Estimated by a model fitted to DFT

| Compound | Space group | System | Method | Remark | Result |
|---|---|---|---|---|---|
| diamond cubic Si | Fd-3m | one O atom in place of a host Si atom paired with interstitial Li at nearest-neighbour distance | estimated HSE06 | - | binding energy (positive if they attract) (O_Si(-1) + Li_i(+1) + e⁻ → O_Si–Li_i(-1)) 1.47 eV |
| bixbyite In2O3 | - | complex of Li substituting for In and a H_i interstitial | ML-predicted HSE06 | shallow levels aren't counted | +1/0 thermodynamic level (from VBM) 0.7 eV |
| 4H-SiC | - | mobile interstitial Nb with charge +4 | ML-r2SCAN | - | long-range migration barrier 2.26 eV |
| rutile GeO2 | - | nearest-neighbor pair of Te replacing an O atom and Ca substituting for Ge | estimated HSE06 | - | pair binding energy at total charge -2 0.42 eV |
| InGaZnO4 | P2/m | interstitial Y atom [+3], ordered crystalline | estimated HSE06 | - | hopping barrier for long-range diffusion 1.48 eV |
| polar orthorhombic HfO2 | Pca21 | complex of selenium on the oxygen site and a hafnium vacancy | estimated HSE06 | - | pair binding energy (Se_O(+2) + v_Hf(0) → Se_O–v_Hf(+2)) 6.12 eV |
| α-quartz SiO2 | P3221 | Sn-on-Si substitution in the first coordination shell of interstitial Be | ML-HSE06 | - | binding energy of the neutral pair 2.16 eV |
| wurtzite ZnO | - | interstitial F beside Be at a Zn site | estimated HSE06 | - | binding energy for all-neutral constituents 0.66 eV |